Rough figures, taken from calculations and perturbed at random

approximate hybrid DFT (HSE06) predicts that a pair made of calcium replacing hafnium and tantalum replacing hafnium in monoclinic HfO2 in P2_1/c, #14 (remark: the host may rearrange around Ca_Hf(0)) has a binding energy E_b for neutral pair from neutral constituents (energy cost of separating the pair) of 3.78 eV.

approximate hybrid DFT (HSE06) predicts that a pair made of gallium replacing aluminum and copper at an interstitial site in alpha-Al2O3 in R-3c, #167 has a binding energy E_b for Ga_Al⁰ + Cu_i⁺¹ ⇌ (Ga_Al–Cu_i)⁺¹ (energy cost of separating the pair) of -0.03 eV.

approximate hybrid DFT (HSE06) predicts that Ge on Si's site next to N on O's site in alpha-quartz SiO2 in P3221 has a binding energy E_b for Ge_Si⁰ + N_O⁺¹ ⇌ (Ge_Si–N_O)⁺¹ (energy cost of separating the pair) of -0.08 eV.

approximate hybrid DFT (HSE06) predicts that a pair made of calcium replacing aluminum and lithium replacing aluminum in wurtzite AlN in P6_3mc, #186 (remark: the host may rearrange around Ca_Al–Li_Al(+1)) has a binding energy E_b for Ca_Al⁰ + Li_Al⁺¹ ⇌ (Ca_Al–Li_Al)⁺¹ (energy cost of separating the pair) of 1.16 eV.